Q: What does an ML model of the study of adsorption in HSE06 (starting from r2SCAN's structures) give for the (0001) surface of Ti3H [R-3m]?
A: The adsorption energy of F by HSE06 is -2.51 eV.

Task: estimate the ML-RPBE result for the (112) surface of ZrAl2Si [I4/mmm].
Answer: adsorption energy of Cl by RPBE -1.37 eV

Task: estimate the ML-RPBE result for the (112) surface of Zn3Pd7Ag4 [C2/m].
Answer: adsorption energy of H by RPBE -0.24 eV

Task: estimate the ML model of the study of adsorption in HSE06 (starting from r2SCAN's structures) result for a (10-2)-oriented IrRh surface [C2/m].
Answer: adsorption energy of CO by HSE06 -2.20 eV

Task: estimate the ML-RPBE result for the (01-1) surface of Co13Rh2 [P-1].
Answer: adsorption energy of OOH by RPBE 3.12 eV

Q: What does an ML model of the study of adsorption in HSE06 (starting from r2SCAN's structures) give for a (103)-oriented Sr₂Ti₂Sb₂OF₂ surface [I4/mmm]?
A: The adsorption energy of COOH by HSE06 is -1.90 eV.

Task: estimate the ML model of the study of adsorption in HSE06+D4 (starting from r2SCAN's structures) result for a (131)-oriented OsPt₂Ir₃ surface [Cmmm].
Answer: adsorption energy of CO by HSE06+D4 -2.43 eV

Q: What does ML-RPBE give for a (0001)-oriented MgZr₅N₆ surface [P-3m1]?
A: The adsorption energy of N by RPBE is 0.40 eV.